ML estimates for possibly hypothetical materials

We ran ML-r2SCAN+U on orthorhombic DyReO₃ (Pnma) and found that its B_0 is 205 GPa.

When rhombohedral Mg₃Rh₃In (R3̄m) is calculated with ML-r2SCAN, the B_0 is 114 GPa.

We ran ML-r2SCAN on tetragonal Sc₂CuIn₈ (P4/mmm) and found that its B_0 is 66 GPa.

We ran ML-r2SCAN on hexagonal Ti₆SiAs₂ (P6̄2m) and found that its B_0 is 147 GPa.

We ran ML-r2SCAN on triclinic Sr₂VO₄F (P1̄) and found that its B_0 is 66 GPa.

When monoclinic C₁₄H₁₆N₂S₄ (C2/c) is calculated with ML-r2SCAN+rVV10, the B_0 is 12.0 GPa.

When triclinic WTe₄O₅F₂₀ (P1̄) is calculated with ML-r2SCAN+rVV10, the B_0 is 16.8 GPa.

When MnZr4O4(PO4)5 (P1) is calculated with ML-r2SCAN+rVV10, the B_0 is 50.1 GPa.

We ran ML-r2SCAN on Ca5Rh3 (I4/mcm) and found that its B_0 is 47.7 GPa.

When trigonal La₉Lu₃Te₄S₈ (P3̄m1) is calculated with ML-r2SCAN+rVV10, the B_0 is 77 GPa.

When rhombohedral Co₂PdRhO₆ (R3) is calculated with ML-r2SCAN, the B_0 is 221 GPa.

When rhombohedral CuF₃·9H₂O (R3) is calculated with ML-r2SCAN+U+rVV10, the B_0 is 24.2 GPa.

We ran ML-r2SCAN+rVV10 on triclinic CuIn₃P₂Se₂ (P1̄) and found that its B_0 is 62 GPa.

We ran ML-PBEsol on Mg2InGe2 (P4/mbm) and found that its B_0 is 57 GPa.

When orthorhombic Ni₂ZrO₄ (Pnma) is calculated with ML-r2SCAN+U, the B_0 is 183 GPa.

We ran ML-r2SCAN+rVV10 on orthorhombic Hf₅Pd₉P₇ (Amm2) and found that its B_0 is 176 GPa.